{"compound": "monolayer ZrNCl/TaSe₂ interface", "method": "ML-r2SCAN+rVV10", "work of adhesion W_adh for rigid separation [J/m2]": 0.2}
{"compound": "monolayer ZrSe2 on Fe(110)", "method": "ML-r2SCAN+rVV10", "work of adhesion W_adh for rigid separation [J/m2]": 1.6}
{"compound": "monolayer WSi₂N₄/As(011̄2) interface", "method": "ML-r2SCAN+rVV10", "work of adhesion W_adh for rigid separation [J/m2]": 0.3}
{"compound": "monolayer MoSSe (S side down)/Sb(0001) interface", "method": "ML-r2SCAN+rVV10", "work of adhesion W_adh for rigid separation [J/m2]": 0.3}
{"compound": "monolayer Sb₂Te₃/Td-MoTe₂ interface", "method": "ML-r2SCAN+rVV10", "work of adhesion W_adh for rigid separation [J/m2]": 0.3}
{"compound": "monolayer PdS₂/W(110) interface", "method": "ML-r2SCAN+rVV10", "work of adhesion W_adh for rigid separation [J/m2]": 4.9}
{"compound": "monolayer PdS₂/Fe(110) interface", "method": "ML-r2SCAN+rVV10", "work of adhesion W_adh for rigid separation [J/m2]": 3.3}
{"compound": "monolayer phosphorene/PdBi₂ interface", "method": "ML-r2SCAN+rVV10", "work of adhesion W_adh for rigid separation [J/m2]": 0.4}
{"compound": "monolayer MoSi₂N₄/ZrC(100) interface", "method": "ML-r2SCAN+rVV10", "work of adhesion W_adh for rigid separation [J/m2]": 0.4}
{"compound": "monolayer BiOI on Cd(10-10)", "method": "ML-r2SCAN+rVV10", "work of adhesion W_adh for rigid separation [J/m2]": 0.3}
{"compound": "monolayer α-In₂Se₃ (tetrahedral In down)/VS₂ interface", "method": "ML-r2SCAN+rVV10", "work of adhesion W_adh for rigid separation [J/m2]": 0.2}
{"compound": "monolayer ZrNCl/WSi₂(110) interface", "method": "ML-r2SCAN+rVV10", "work of adhesion W_adh for rigid separation [J/m2]": 0.4}